Machine-learning estimates, not calculations

With ML-estimated r2SCAN+rVV10, we obtain for RhF3(01-12) [R-3c] with an Al2O3(01-12) [R-3c] overlayer a work of separation per unit area of 1.8 J m⁻².

With ML-estimated r2SCAN+rVV10, we obtain for Ni3C(01-12) [R-3c] with a HfB2(10-11) [P6/mmm] overlayer a work of separation per unit area of 4.3 J m⁻².

Calculations on Fm-3m VN(100) on P4/mmm PdHg(101) with ML-estimated r2SCAN+rVV10 yield a work of separation per unit area of 1.5 J m⁻².

With ML-estimated r2SCAN+rVV10, we obtain for Ba2ZrS4(001) [I4/mmm] with a Ta2Si(101) [I4/mcm] overlayer (remark: this method failed a lab check: work of separation) a work of separation per unit area of 1.5 J m⁻².

Calculations on a film of Al(001) on Al-terminated Ti2AlC(0001) (211 MAX type) with ML-estimated r2SCAN+rVV10 (remark: this method has passed no lab check, and failed one on pairs that react) yield an interface separation energy of 2.2 J m⁻².

Calculations on NaInS2(10-14) [R-3m] with an AlP(100) [F-43m] overlayer with ML-estimated r2SCAN+rVV10 yield a work of separation per unit area of 1.1 J m⁻².

With ML-estimated r2SCAN+rVV10, we obtain for CoGe(100) [C2/m] with a Ti5Te4(100) [I4/m] overlayer a work of separation per unit area of 1.2 J m⁻².

Calculations on KLaO2(0001) [R-3m] with a Nb3Pt(111) [Pm-3n] overlayer with ML-estimated r2SCAN+rVV10 (remark: this method failed a lab check: work of separation) yield a work of separation per unit area of 0.7 J m⁻².

With ML-estimated r2SCAN+rVV10, we obtain for TaB(010) [Cmcm] with an YPt3(100) [Pm-3m] overlayer a work of separation per unit area of 5.4 J m⁻².

With ML-estimated r2SCAN+rVV10, we obtain for HfMo2(100) [Fd-3m] with a TaN(10-11) [P-6m2] overlayer a work of separation per unit area of 4.5 J m⁻².

With ML-estimated r2SCAN+rVV10, we obtain for Cmcm VB(010) on Fd-3m PrPt2(111) a work of separation per unit area of 3.7 J m⁻².

With ML-estimated r2SCAN+rVV10, we obtain for a film of Ru(0001) on SiO2(110) (rutile structure) (remark: this method failed a lab check: a work of adhesion's change between two substrates) an interface separation energy of 1.2 J m⁻².

With ML-estimated r2SCAN+rVV10, we obtain for Cu2SiS3(010) [Cc] with a TiGe2(111) [Fddd] overlayer (remark: this method failed a lab check: work of separation) a work of separation per unit area of 1.1 J m⁻².

Calculations on ZnO(10-10) [P6_3mc] with a CrB4(001) [Pnnm] overlayer with ML-estimated r2SCAN+rVV10 (remark: this method failed a lab check: work of separation) yield a work of separation per unit area of 2.2 J m⁻².

With ML-estimated r2SCAN+rVV10, we obtain for BaF2(110) [Fm-3m] with a Rb2S(110) [Fm-3m] overlayer a work of separation per unit area of 0.4 J m⁻².

Calculations on CaSe(100) [Fm-3m] with an InAs(100) [F-43m] overlayer with ML-estimated r2SCAN+rVV10 yield a work of separation per unit area of 0.8 J m⁻².

With ML-estimated r2SCAN+rVV10, we obtain for I4/m Ti5Te4(110) on Pm-3m YAg(111) a work of separation per unit area of 1.3 J m⁻².

Calculations on FePt(101) [P4/mmm] with a V2B3(111) [Cmcm] overlayer with ML-estimated r2SCAN+rVV10 yield a work of separation per unit area of 3.7 J m⁻².

With ML-estimated r2SCAN+rVV10, we obtain for Rb2SnCl6(110) [Fm-3m] with a MgCu2(110) [Fd-3m] overlayer (remark: this method failed a lab check: work of separation) a work of separation per unit area of 1.1 J m⁻².

Calculations on ScF3(100) [Pm-3m] with a ZrIr3(100) [Pm-3m] overlayer with ML-estimated r2SCAN+rVV10 (remark: this method failed a lab check: work of separation) yield a work of separation per unit area of 1 J m⁻².

With ML-estimated r2SCAN+rVV10, we obtain for YSb(100) [Fm-3m] with a LiGa(100) [Fd-3m] overlayer a work of separation per unit area of 1.1 J m⁻².

Calculations on Mg2PN3(100) [Cmc2_1] with a Pt(111) [Fm-3m] overlayer with ML-estimated r2SCAN+rVV10 (remark: this method failed a lab check: work of separation) yield a work of separation per unit area of 1.9 J m⁻².

Calculations on Na2S(111) [Fm-3m] with a Fe(110) [Im-3m] overlayer with ML-estimated r2SCAN+rVV10 (remark: this method failed a lab check: work of separation) yield a work of separation per unit area of 0.4 J m⁻².

With ML-estimated r2SCAN+rVV10, we obtain for Mg2SiO4(100) [Pnma] with a NdRhO3(011) [Pnma] overlayer a work of separation per unit area of 2.1 J m⁻².

Calculations on Pt3Sn(111) on ZrN(001) (rock salt structure) with ML-estimated r2SCAN+rVV10 (remark: this method has passed no lab check, and failed one on pairs that react) yield an interface separation energy of 2.9 J m⁻².

Calculations on CdSnAs2(100) [I-42d] with a FeAs2(101) [Pnnm] overlayer with ML-estimated r2SCAN+rVV10 yield a work of separation per unit area of 1.2 J m⁻².

Calculations on BaCu2S2(100) [Pnma] with a NaBr(100) [Fm-3m] overlayer with ML-estimated r2SCAN+rVV10 yield a work of separation per unit area of 0.6 J m⁻².

With ML-estimated r2SCAN+rVV10, we obtain for ZnO(0001)A [P6_3mc] with a ThN(111) [Fm-3m] overlayer (remark: this method failed a lab check: work of separation) a work of separation per unit area of 5.1 J m⁻².

With ML-estimated r2SCAN+rVV10, we obtain for RuP2(101) [Pnnm] with a KN3(001) [I4/mcm] overlayer a work of separation per unit area of 0.9 J m⁻².

Calculations on Pnma Pt2Ge3(100) on P42/nmc ZrO2(101) with ML-estimated r2SCAN+rVV10 (remark: this method failed a lab check: work of separation) yield a work of separation per unit area of 1.1 J m⁻².

With ML-estimated r2SCAN+rVV10, we obtain for Fd-3m YRh2(110) on Im-3m Cs(110) a work of separation per unit area of 1 J m⁻².

With ML-estimated r2SCAN+rVV10, we obtain for YB12(110) [Fm-3m] with a ThTe(110) [Pm-3m] overlayer a work of separation per unit area of 3.4 J m⁻².